Learned estimates of DFT results for real and hypothetical materials (not simulated directly).

## Li3Nb4TiO12 (P-62m)
ML-r²SCAN results
shear modulus: 85 GPa

## BrGdSi (No. 164)
ML-r2SCAN+rVV10 results
shear modulus: 16.9 GPa

## BeS13ScY7 (No. 173)
ML-r²SCAN results
shear modulus: 36.1 GPa

## Er2GeS (R-3m)
ML-r²SCAN results
shear modulus: 53 GPa

## Al2BeNi7Te (No. 12)
ML-r²SCAN results
shear modulus: 47.6 GPa

## I3Mn3O9Sb5 (No. 2)
ML-r2SCAN+U results
shear modulus: 11.3 GPa

## AlBe3N3 (No. 148)
ML-r²SCAN results
shear modulus: 184 GPa

## Ba3Rh5Zr2 (No. 108)
ML-r2SCAN+rVV10 results
shear modulus: 20.9 GPa

## Ca2SSc2Si2 (No. 57)
ML-r²SCAN results
shear modulus: 43.5 GPa

## DyNi16O44 (No. 1)
ML-r2SCAN+U results
shear modulus: 29.9 GPa

## AlIn7Fe4Sn4O24 (P21/c)
ML-r2SCAN+U results
shear modulus: 70 GPa

## CdSnYb (No. 189)
ML-r²SCAN results
shear modulus: 31.6 GPa